Estimated by a model fitted to DFT

1. film of WC (10$\bar{1}$0) on InI (010): surrogate r²SCAN+rVV10 (remark: this method failed a lab check: work of separation) work of separation 0.8 J/m²
2. film of Pd (111) on HgCdTe$_2$ (001) [zincblende (100)]: surrogate r²SCAN+rVV10 (remark: this method failed a lab check: work of separation) work of separation 1.5 J/m²
3. film of TaNi$_2$ (001) on Cu$_2$ZnSiS$_4$ (110): surrogate r²SCAN+rVV10 (remark: this method failed a lab check: work of separation) work of separation 2 J/m²
4. film of BaAgSb (0001) on Ba$_3$P$_2$O$_8$ (0001): surrogate r²SCAN+rVV10 work of separation 0.6 J/m²
5. P63/mmc Cr2AlC(10-10) on Cmcm FeAl6(100): surrogate r²SCAN+rVV10 work of separation 2.1 J/m²
6. Rb2PtCl6(100) on RbAlF4(001): surrogate r²SCAN+rVV10 work of separation 0.2 J/m²
7. Ir (001)/TaN-ended TaN (11$\bar{2}$1) (ε-TaN structure): surrogate r²SCAN+rVV10 (remark: this method has passed no lab check, and failed one on pairs that react) work of separation 4.3 J/m²
8. film of CuAu$_3$ (111) on monoclinic MoO$_2$ (100): surrogate r²SCAN+rVV10 work of separation 1.4 J/m²